Crystal	Theory	Remark	Hole barrier [eV]
interface between YCu<sub>2</sub> and Ga<sub>2</sub>AsP(001)	ML-r2SCAN with HSE06 band edges	this method failed a lab check	1.08